ML estimates for possibly hypothetical materials (not first-principles results):

With ML-r2SCAN+rVV10, we obtain for amorphous Hf39In38Ga23 oxide (remark: a learned potential made the glass) a density (d) of 7.57 g/cm³.